Machine-learning estimates, not calculations

compound; method; remark; work of separation [J/m2]
P-6m2 WC(10-10) on I4/mmm Y2BiO2(103); estimated r²SCAN+rVV10; -; 1.54
P63/mmc AlTi4N3(0001) on Fm-3m ScS(100); estimated r²SCAN+rVV10; -; 2.44
orthorhombic perovskite YScO3(001) with a tetragonal TiAl(001) overlayer; estimated r²SCAN+rVV10; this method failed a lab check: work of separation; 2.45
P21 Te2O5(001) on Pnma YScO3(110); estimated r²SCAN+rVV10; -; 1.78
P-3m1 PdTe2(0001) on P-6m2 ZrTe(10-11); estimated r²SCAN+rVV10; -; 1.94
hexagonal TaB2(10-11) with a hexagonal Cr2AlC(10-10) overlayer; estimated r²SCAN+rVV10; -; 2
MoSi2-type OsAl2(101) with a hexagonal ScB2(11-20) overlayer; estimated r²SCAN+rVV10; this method failed a lab check: work of separation; 3.55
antifluorite Ir2P(111) with a cubic CoGa(111) overlayer; estimated r²SCAN+rVV10; -; 5.11
β-Co(111) with a tetragonal Ta2Si(112) overlayer; estimated r²SCAN+rVV10; -; 4.55
CuAu-I-type MnPt(001) with a hexagonal Ti(0001) overlayer; estimated r²SCAN+rVV10; -; 4.62
cubic YMg(110) with an orthorhombic ZrSi(001) overlayer; estimated r²SCAN+rVV10; -; 2.1
hexagonal InGaO3(0001) with a hexagonal SrAg5(10-10) overlayer; estimated r²SCAN+rVV10; this method failed a lab check: work of separation; 2.03
orthorhombic Pb3O4(100) with a cubic OsSi(100) overlayer; estimated r²SCAN+rVV10; -; 2.32
cubic MgAl2O4(100) with a D03-ordered Fe3Al(100) overlayer; estimated r²SCAN+rVV10; this method failed a lab check: work of separation; 2.58
orthorhombic PdSe2(001) with a hexagonal MoP(10-11) overlayer; estimated r²SCAN+rVV10; this method failed a lab check: work of separation; 1.61
tetragonal Mo2B(001) with a hexagonal MoP(0001) overlayer; estimated r²SCAN+rVV10; -; 5.67
PuBr3-type DyCl3(021) with a tetragonal TiAl(001) overlayer; estimated r²SCAN+rVV10; this method failed a lab check: work of separation; 1.38
cubic LaPt2(111) with a tetragonal TiAl(110) overlayer; estimated r²SCAN+rVV10; -; 2.81
tetragonal CdZnTe2(100) [zincblende (110)] with an orthorhombic FeAl6(001) overlayer; estimated r²SCAN+rVV10; this method failed a lab check: work of separation; 1.09
rhombohedral AlF3(10-11) with a cubic YZn(111) overlayer; estimated r²SCAN+rVV10; this method failed a lab check: work of separation; 1.5
B2 LiTl(100) with a tetragonal Mo2N(001) overlayer; estimated r²SCAN+rVV10; -; 1.85
B32 LiGa(100) with a CrB-type TaB(001) overlayer; estimated r²SCAN+rVV10; -; 2.81
rhombohedral RbTmS2(10-14) with a chalcopyrite CuInTe2(110) overlayer; estimated r²SCAN+rVV10; -; 0.49
cubic LuMg(100) with a face-centered cubic Pb(100) overlayer; estimated r²SCAN+rVV10; -; 1.96